Machine-learning estimates for materials that may not exist (not first-principles results).

Pb (111) coating on rock salt-structured LiCl (001); ML-r²SCAN+rVV10 with HSE06 band edges; Schottky barrier height for electrons 3.66 eV
Rh (001) coating on SiC (11−20) (4H type); ML-r²SCAN+rVV10 with HSE06 band edges; Schottky barrier height for electrons 1.79 eV
NiAl (110) coating on orthorhombic perovskite-structured CaSnO3 (001); ML-r²SCAN+rVV10 with HSE06 band edges; Schottky barrier height for electrons 0.45 eV
Pb (001) coating on TiO2 (001) (anatase type); ML-r²SCAN+rVV10 with HSE06 band edges; Schottky barrier height for electrons 0.08 eV
Pt (111) coating on fluorite-structured CeO2 (111); ML-r²SCAN+rVV10 with HSE06 band edges; Schottky barrier height for electrons 0.97 eV
Na (110) coating on spinel-structured ZnGa2O4 (001); ML-r²SCAN+rVV10 with HSE06 band edges; Schottky barrier height for electrons 0.10 eV
Ni (001) coating on antifluorite-structured Na2O (110); ML-r²SCAN+rVV10 with HSE06 band edges; Schottky barrier height for electrons 0.70 eV
Bi (0001) coating on orthorhombic perovskite-structured YAlO3 (010); ML-r²SCAN+rVV10 with HSE06 band edges; Schottky barrier height for electrons 3.73 eV
Cu (001) coating on SiO2 (111) (α-cristobalite type); ML-r²SCAN+rVV10 with HSE06 band edges; Schottky barrier height for electrons 4.51 eV
Co (0001) coating on Mg-terminated cubic perovskite-structured KMgF3 (001); ML-r²SCAN+rVV10 with HSE06 band edges; Schottky barrier height for electrons 4.77 eV
Zn (0001) coating on SnO2-terminated cubic perovskite-structured BaSnO3 (001); ML-r²SCAN+rVV10 with HSE06 band edges; Schottky barrier height for electrons -0.11 eV
CuZn(110) on In2O3(01−12) (corundum structure); ML-r²SCAN+rVV10 with HSE06 band edges; Schottky barrier height for electrons -0.12 eV